amorphous Te0.46S0.3Ge0.24 | ML-r²SCAN+rVV10 (remark: a learned potential made the glass) | Young's modulus 18.5 GPa
tetragonal GaHg2AgS4 (I-42m) | ML-DD-RSH-CAM with spin-orbit coupling | estimated band gap 1.52 eV
amorphous Sn0.53Hf0.27Te0.2Ox | ML-r²SCAN (remark: a learned potential made the glass) | static dielectric constant 15.7
SrLuMg4PO9 (Cmcm), (001) surface, from the bulk band edges | ML-HSE06 | ionization energy 6.06 eV
orthorhombic PtSrTe3 (Pmn2_1) | ML-r²SCAN+rVV10 | plasma frequency 1.51 eV
tantalum monoboride/gallium arsenide (110) interface | ML-r²SCAN | interface energy 1.91 J/m²
monolayer WSi2N4 on ZrC(100) | ML-r²SCAN+rVV10 | unrelaxed work of separation 0.38 J/m²
Fm-3m Rb2S(111) on Pnma GeSe(001) | ML-r²SCAN+rVV10 with HSE06 band edges | valence offset (film less substrate) -0.03 eV
Ag2InAlTe4 (I-4), N on Te's site | ML-r²SCAN+rVV10 with HSE06 band edges (remark: further charges may be stable) | transition level above valence band (0/-1) 0.03 eV
amorphous Se0.34Ga0.25Si0.21Te0.2 | ML-r²SCAN+D3 (remark: a learned potential made the glass) | formation energy -0.32 eV/atom
amorphous Mg75Si25 oxide | ML-r²SCAN (remark: a learned potential made the glass) | static dielectric constant 8.7
amorphous SiO2-La2O3 (molar ratio 92.5:7.5) | ML-r²SCAN (remark: a learned potential made the glass) | static dielectric constant 5.91
amorphous Zn85P15 oxide | ML-r²SCAN+rVV10 (remark: a learned potential made the glass) | density 4.95 g/cm³
rhombohedral PdMnO3 (R-3) | ML-r²SCAN (remark: without LO-TO splitting) | top optical phonon 577 cm-1
amorphous Se-La (40 at.% La, balance Se) | ML-r²SCAN+rVV10 (remark: a learned potential made the glass) | density 5.82 g/cm³
tetragonal BiRhNa (P4/nmm), neutral vacancy on the Rh sublattice, Rh-rich growth conditions | ML-r²SCAN | defect formation energy 0.18 eV